Estimates, from a fitted model

Columns: ML-estimated energy gap [eV]; ML-estimated heat of formation [eV/atom]; ML-estimated mean atomic volume [Å³]; ML-estimated Debye temperature Θ_D [K]; ML-estimated bulk modulus B [gigapascals]
Y2ZnSe4: 1.81 -1.76 26.5 240 62
Ba$_{2.9}$Ca$_{0.1}$Cr$_{2}$MoO$_{9}$: 1.37 -2.74 13.04 460 136
NaInSe$_{1.8}$O$_{0.2}$: 2.47 -1.02 24.4 210 35.6
Ge$_{0.8}$TePb$_{0.2}$: 0.52 -0.25 28.8 180 34.3
Cs$_{6}$Ho$_{21}$Se$_{34}$Cl$_{0.85}$I$_{0.15}$: 1.88 -2.05 30.2 190 39.6
CsFeI$_{3}$: 2.38 -0.99 38.9 110 13.4
Ba$_{0.98}$Sr$_{1.02}$ZnWO$_{6}$ (I4/m): 3.59 -2.72 13.00 350 133
CuLi$_{2}$S$_{3}$Sb: 1.71 -0.82 19.52 270 33.7
Cd$_{2}$GeS$_{4}$: 2.67 -0.67 23.4 240 44.4
ClFeMoSe$_{4}$ (P4/nmm): 1.03 -0.51 24.3 180 21.4
Cu$_{1.001}$Ga$_{4.386}$Se$_{7.913}$S$_{0.7}$: 1.76 -0.69 23.7 240 47.1
NaFe(CO3)2: 2.60 -1.70 10.61 490 68
Bi$_{2}$O$_{12}$Sr$_{3}$W$_{2}$: 3.18 -2.42 14.61 320 93
Pd$_{0.9}$Cr$_{0.1}$As$_{2}$F$_{12}$: 3.06 -2.12 13.58 220 17.1
BaSbTe2Cl: 1.22 -1.22 34.2 160 26.3
Ag$_{3}$AsO$_{3}$: 2.48 -0.73 14.91 180 46.4
Zn4YFeO7 (P63/mmc): 2.50 -2.20 12.07 450 155
Cd$_{0.8}$Hg$_{0.2}$Al$_{2}$Se$_{4}$: 2.77 -0.94 25.3 230 43.1
K2MnAs4Sb4S16: 1.69 -0.45 24.9 190 21.9
RbDyZnTe2.95Se0.05 (Cmcm): 1.72 -1.23 33.9 160 22.4
Ce$_{3}$Pt$_{3}$Sb$_{4}$: 0.17 -1.17 23.8 240 97
Li$_{0.25}$Na$_{0.75}$CaAlF$_{6}$: 11.91 -3.88 12.32 470 65
As$_{2}$GdK$_{2}$O$_{8}$Rb: 4.98 -2.31 16.52 320 48.6
BaLi$_{2}$S$_{4}$Si: 4.22 -1.64 21.6 310 44.6